Approximate values from a learned model for materials that may not exist.

* CoIn2 on a c-BN (001) substrate: ML-r2SCAN with HSE06 band edges (remark: this method failed a lab check) Schottky barrier to the conduction band 3.10 eV
* ScZr2V3N3 in P4/nmm, interchange of one V atom and one Zr atom, charge: 0: ML-r2SCAN energy required to interchange two atoms on nearby lattice sites 2.23 eV
* junction between SrHfO3 and LaScO3, strained to LaInO3 (001): an ML model of a dielectric-dependent hybrid + spin-orbit coupling (remark: this method failed a lab check) valence-band offset (SrHfO3 minus LaScO3) -0.53 eV
* Pnnm NiSb2(010) on P63mc InN(11-20): ML-r2SCAN+rVV10 (remark: this method failed a lab check) separation work 1.36 J/m2
* hexagonal MoS2 (0001)/monoclinic NiPS3 (001) junction: ML-r2SCAN+rVV10 with HSE06 band edges valence-band offset (MoS2 minus NiPS3) 1.12 eV
* amorphous silver-antimony-tellurium (26 at.% Ag, 15 at.% Sb and 59 at.% Te): ML-r2SCAN+rVV10 (remark: a learned potential made the glass) mass density (ρ) 6.73 g/cm^3
* TlAg3TiTe4 in P-43m, (210) surface: ML-r2SCAN+rVV10 IP 4.99 eV
* PbSn2Ge in I-42d: ML-r2SCAN+rVV10 E_f 0.14 eV/atom